Estimates from a network trained on simulations for known or invented materials (not calculations):

[ML-r2SCAN+rVV10 and r2SCAN] tetragonal MoCu₂Po₄ (I4̄2m, No. 121): effective mass of the hole polaron = 0.41 m₀
[ML-r2SCAN] CdBeS2 (I-42d): effective mass of the hole polaron = 0.90 m₀
[ML-r2SCAN] LiPbP3O9 (P3m1): effective mass of the hole polaron = 9.8 m₀
[ML-r2SCAN] cubic Cd₂Sb₂Se₇ (Fd3̄m, No. 227): effective mass of the hole polaron = 1.26 m₀
[ML-r2SCAN] tetragonal strontium dysprosium calcium oxide SrDy₂CaO₅ (P4/mbm, No. 127): effective mass of the hole polaron = 4.3 m₀
[ML-r2SCAN] orthorhombic sodium indium antimonide Na₃InSb₂ (Ibam, No. 72): effective mass of the hole polaron = 0.64 m₀
[ML-r2SCAN] orthorhombic barium scandium sulfide BaSc₂S₄ (Pnma, No. 62): effective mass of the hole polaron = 1.17 m₀
[ML-r2SCAN+rVV10 and r2SCAN] hexagonal Mg₄PoSe₃ (P6̄m2, No. 187): effective mass of the hole polaron = 1.01 m₀